ML estimates for materials that may not exist (not calculations).

We ran ML-r2SCAN with HSE06 band edges on Ba on Zn's site in Ba4Pa2Zn8O17 (P21/c) (in the growth that favours it most) (remark: further charges may be stable) and found that its formation energy with Fermi level in mid gap is 2.11 eV. When CdZnTe₂(100) [P-4m2] [zincblende (110)] with an Y₅Si₃(0001) [P6₃/mcm] overlayer is calculated with ML-r2SCAN+rVV10 (remark: this method failed a lab check), the work of separation is 1.71 J/m².